Rough figures, taken from calculations and perturbed at random.

For an amorphous Ti0.62(Si,Ge)0.38 contact to Si0.5Ge0.5 with Ga replacing Ge at film site 10 (neighbors: 8 Ti + 1 Si, sample 1), the dopant segregation energy referenced to the bulk at the approximate r2SCAN (VASP, relaxed) level of theory is about -0.17 eV.
For a system consisting of O_i diffusion in 4H-silicon carbide (q=0), the approximate r2SCAN 3D migration energy E_m (upper bound) is 2.88 eV.
For the Schottky barrier to the conduction band for a TiGe2/diamond (111) stack (remark: this method failed its lab check), the approximate r2SCAN with HSE06 band edges value is about 3.83 eV.
Our approximate r2SCAN estimate of the W_sep (unrelaxed) for CuZr deposited on a-SiO2 (remark: a learned potential made the glass) is 1.94 J m-2.
